Surrogate-model predictions

Fe3C(110) on top of CaAg(010) / ML-predicted r2SCAN+rVV10 / separation work 2.15 J/m²
Gd3BiO3(20-1) on top of CaF2(111) / ML-predicted r2SCAN+rVV10 / separation work 0.96 J/m²
Sr4As2O(101) on top of CaMg2Bi2(10-11) / ML-predicted r2SCAN+rVV10 / separation work 1.18 J/m²
Ni(100) on top of Y2BiO2(103) / ML-predicted r2SCAN+rVV10 / separation work 2.16 J/m²
Ce(001) on C-ended Ti3AlC(001) (antiperovskite structure) / ML-predicted r2SCAN+rVV10 (remark: this method has passed no lab check, and failed one on pairs that react) / ideal work of separation (W_sep) 2.52 J/m²
Os(10-10) on top of SrZnO2(001) / ML-predicted r2SCAN+rVV10 (remark: this method failed a lab check: work of separation) / separation work 1.99 J/m²
Pm-3m NdCd(111) on P63/mmc Be(10-11) / ML-predicted r2SCAN+rVV10 / separation work 2.2 J/m²
NbB2(0001) on top of TcP3(100) / ML-predicted r2SCAN+rVV10 (remark: this method failed a lab check: work of separation) / separation work 5.07 J/m²